Machine-learning estimates, not calculations

Formula; Symmetry; System; Theory; Remark; Result
bulk hexagonal BN; -; substitutional Zn on the B sublattice paired with a vacancy on the B site; ML-estimated HSE06; shallow levels aren't counted; transition level below conduction band (-1/-2) 2.19 eV
wurtzite GaN; -; yttrium on the gallium site paired with a gallium atom at an interstitial site; estimated HSE06; -; binding energy when E_F lies at mid-gap 1 eV
α-quartz SiO2; P3221; 1NN complex of one As atom in place of a host Si atom with Cu occupying one Si site; estimated HSE06; -; energy released by the reaction As_Si(+1) + Cu_Si(0) → As_Si–Cu_Si(+1) 0.7 eV
fluorite-type CoSi2; -; Lu_Co-V_Co pair; ML-predicted r2SCAN; -; hopping barrier for long-range diffusion 2.63 eV
rock-salt MgO; -; interstitial Cr atom [0]; ML-estimated HSE06; -; migration energy 0.36 eV
3C-SiC; -; complex of Sb on the C site and a missing Si atom; surrogate HSE06; shallow levels aren't counted; +1/0 level relative to the VBM 0.54 eV
monoclinic HfO2; -; As_O-Li_Hf pair; ML-estimated HSE06; shallow levels aren't counted; location of ε(+4/+2) above the valence band edge 1.89 eV
zinc-blende InP; -; P-on-In substitution next to an extra C atom between lattice sites; ML-predicted HSE06; -; stabilization energy of the pair in P_In(+2) + C_i(0) → P_In–C_i(+2) 1.44 eV
monoclinic Ga2O3; -; As_O-Ti_Ga complex; estimated HSE06; -; defect-pair binding energy for As_O(+1) + Ti_Ga(+1) → As_O–Ti_Ga(+2) -0.28 eV
Ge; Fd-3m; vanadium–vacancy pair moving on the Ge sublattice, diamond-cubic, singly negative; ML-predicted HSE; -; migration barrier 1.18 eV
zinc-blende GaAs; -; Cu_i defect next to one Si atom in place of a host As atom; estimated HSE06; -; binding energy in the neutral charge state 1.9 eV
bixbyite In2O3; -; single Nb atom replacing In paired with the Y_In substitutional defect at nearest-neighbour distance; ML-estimated HSE06; -; Fermi-level-dependent binding energy at the host's own trapped hole's level 0.13 eV